{"compound": "(001) monoclinic PtSeO3 surface", "space_group": "No. 11", "method": "ML-r2SCAN+rVV10", "ionization potential [eV]": 5.42}
{"compound": "(01-11) trigonal MgGaS2Cl surface", "space_group": "No. 164", "method": "ML-r2SCAN+rVV10", "ionization potential [eV]": 6.50}
{"compound": "(100) tetragonal Zn3SSe2 surface", "space_group": "No. 119", "method": "ML-r2SCAN+rVV10", "ionization potential [eV]": 6.11}
{"compound": "(210) cubic Be2O(MgO3)2 surface", "space_group": "No. 205", "method": "ML-r2SCAN", "ionization potential [eV]": 5.68}
{"compound": "C16H18O3", "space_group": "P21", "system": "(001) surface", "method": "ML-r2SCAN+rVV10", "ionization potential [eV]": 5.17}
{"compound": "PbBe2O4", "space_group": "R-3m", "system": "(10-14) surface", "method": "ML-r2SCAN", "ionization potential [eV]": 6.72}
{"compound": "tetragonal AgAlSnS4 (silver aluminum tin sulfide)", "space_group": "No. 82", "system": "(100) face", "method": "ML-r2SCAN", "ionization potential [eV]": 6.44}
{"compound": "CoTiN2", "space_group": "I-42d", "system": "(110) surface", "method": "ML-r2SCAN", "ionization potential [eV]": 3.83}
{"compound": "Ge3SiTe5", "space_group": "P3221", "system": "(10-11) surface", "method": "ML-r2SCAN", "ionization potential [eV]": 4.97}
{"compound": "(100) monoclinic CuMgGe2O6 surface", "space_group": "No. 15", "method": "ML-r2SCAN", "ionization potential [eV]": 6.80}
{"compound": "Y3O3TeCl", "space_group": "P4/nmm", "system": "(001) surface", "method": "ML-r2SCAN+rVV10", "ionization potential [eV]": 5.57}
{"compound": "DyO(NO3)", "space_group": "Pcca", "system": "(010) surface", "method": "ML-r2SCAN", "remark": "4f levels left out", "ionization potential [eV]": 7.90}
{"compound": "(0001) trigonal ZrGeSiO6 surface", "space_group": "No. 149", "method": "ML-r2SCAN", "ionization potential [eV]": 7.71}
{"compound": "(120) orthorhombic CaTaSbO6 surface", "space_group": "No. 33", "method": "ML-r2SCAN", "ionization potential [eV]": 6.31}
{"compound": "rhombohedral Sr3Ta2O8 (strontium tantalum oxide)", "space_group": "No. 166", "system": "(10-11) face", "method": "ML-r2SCAN+rVV10", "ionization potential [eV]": 4.92}
{"compound": "tetragonal LaNdS3 (lanthanum neodymium sulfide)", "space_group": "No. 141", "system": "(001) face", "method": "ML-r2SCAN", "remark": "4f levels left out", "ionization potential [eV]": 5.80}
{"compound": "K2MoO4", "space_group": "Fd-3m", "system": "(110) surface", "method": "ML-r2SCAN", "ionization potential [eV]": 6.14}
{"compound": "(100) orthorhombic Ra4As2O surface", "space_group": "No. 61", "method": "ML-r2SCAN+rVV10", "ionization potential [eV]": 2.12}
{"compound": "(110) tetragonal zinc tin diphosphide surface", "space_group": "No. 122", "method": "ML-r2SCAN", "ionization potential [eV]": 5.42}
{"compound": "(001) tetragonal Sb6Te5S10 surface", "space_group": "No. 85", "method": "ML-r2SCAN+rVV10", "ionization potential [eV]": 5.47}
{"compound": "(102) tetragonal V4Pb3Se4O26 surface", "space_group": "No. 121", "method": "ML-r2SCAN+U", "ionization potential [eV]": 7.48}
{"compound": "cubic RaZrO3 (radium zirconium oxide)", "space_group": "No. 221", "system": "(110) face", "method": "ML-r2SCAN", "ionization potential [eV]": 5.97}
{"compound": "(111) orthorhombic SrBe2As2P4 surface", "space_group": "No. 43", "method": "ML-r2SCAN", "ionization potential [eV]": 4.49}
{"compound": "Ga4GeAs2S", "space_group": "I-42m", "system": "(102) surface", "method": "ML-r2SCAN+rVV10", "ionization potential [eV]": 5.23}